Surrogate-model predictions

| Crystal | Symmetry | System | Functional | Result |
|---|---|---|---|---|
| 4H-SiC | P6₃mc, #186 | Al_Si-Cl_C pair | surrogate HSE06 | binding energy of the complex (positive means attraction) for Al_Si⁻ + Cl_C³⁺ -> (Al_Si-Cl_C)²⁺ 2.08 eV |
| GaN | - | Liᵢ-Nᵢ pair | estimated HSE06 | binding energy of the complex (positive means attraction) for p-type limit, EF = Ev -0.71 eV |